Estimates for ideal, clean interfaces

When MgPd (110) on IrGe (001) is calculated with ML-predicted r2SCAN+rVV10, the work of separation is 2.45 J/m². We ran ML-predicted r2SCAN+rVV10 on Cu3TaSe4 (100) on Ba2ZrS4 (001) and found that its work of separation is 0.74 J/m². When Pnma Cr3C2(101) on Fm-3m La(111) is calculated with ML-predicted r2SCAN+rVV10, the work of separation is 3.3 J/m². When Pm-3m MgAg(111) on P63/mmc Ru(0001) is calculated with ML-predicted r2SCAN+rVV10, the work of separation is 2.94 J/m². We ran ML-predicted r2SCAN+rVV10 on FePt (100) on Ti2InN (10-10) and found that its work of separation is 2.88 J/m². When HfIr3 (110) on GaAs (110) is calculated with ML-predicted r2SCAN+rVV10 (remark: this method failed a lab check: work of separation), the work of separation is 3.49 J/m². We ran ML-predicted r2SCAN+rVV10 on RhSi (100) on MgPSe3 (0001) (remark: this method failed a lab check: work of separation) and found that its work of separation is 0.64 J/m². When HfSiS (001) on MgCu2 (100) is calculated with ML-predicted r2SCAN+rVV10, the work of separation is 1.27 J/m². We ran ML-predicted r2SCAN+rVV10 on V2GaC (0001) on RbLaS2 (0001) (remark: this method failed a lab check: work of separation) and found that its work of separation is 0.39 J/m². We ran ML-predicted r2SCAN+rVV10 on K(110) on Mo2C(101) (ζ-Fe2N structure) (remark: this method has passed no lab check, and failed one on pairs that react) and found that its work of separation is 1.03 J/m². We ran ML-predicted r2SCAN+rVV10 on Mg (0001) on AgAlSe2 (101) (remark: this method failed a lab check: work of separation) and found that its work of separation is 0.97 J/m². When RbBr (100) on ZnSe (110) is calculated with ML-predicted r2SCAN+rVV10, the work of separation is 0.24 J/m². When Au(111) on ZrO2(−111) (baddeleyite structure) is calculated with ML-predicted r2SCAN+rVV10 (remark: this method failed a lab check: a work of adhesion's change between two substrates), the work of separation is 0.77 J/m². We ran ML-predicted r2SCAN+rVV10 on NiTe2 (0001) on Ba2ZnAs2 (110) (remark: this method failed a lab check: work of separation) and found that its work of separation is 0.58 J/m². We ran ML-predicted r2SCAN+rVV10 on NiAl (111) on hexagonal La (0001) and found that its work of separation is 3.47 J/m². When Na (110) deposited on WB (112) is calculated with ML-predicted r2SCAN+rVV10 (remark: this method has passed no lab check, and failed one on pairs that react), the work of separation is 1.48 J/m².